Formula, Functional, Remark, Schottky barrier to the conduction band [eV]
Pnma Pd3B(001) on Pnma CaH2(011), ML-r2SCAN+rVV10 with HSE06 band edges, this method failed a lab check, 1.48
film of Fd-3m LaMg₂(100) on P6₃/mmc SrAgP(0001), ML-r2SCAN+rVV10 with HSE06 band edges, this method failed a lab check, 0.64
film of Fm-3m ErSb(100) on I4/mmm Ba₂ZrO₄(001), ML-r2SCAN+rVV10 with HSE06 band edges, this method failed a lab check; 4f levels left out, 0.72
P63/mmc Sm(0001) on P42/nmc ZrO2(100), ML-r2SCAN+rVV10 with HSE06 band edges, this method failed a lab check; 4f levels left out, 0.85
film of Pm-3m TiRu(110) on I4/mmm Ca₄Sb₂O(001), ML-r2SCAN+rVV10 with HSE06 band edges, this method failed a lab check, 0.12
film of Fm-3m Ir(100) on Fm-3m SrTe(100), ML-r2SCAN+rVV10 with HSE06 band edges, this method failed a lab check, 0.65
film of I4/mmm In(101) on P2₁3 RuSi(100), ML-r2SCAN+rVV10 with HSE06 band edges, this method failed a lab check, 0.35
Fm-3m Pt(110) on F-43m TiPtSn(110), ML-r2SCAN+rVV10 with HSE06 band edges, this method failed a lab check, 0.82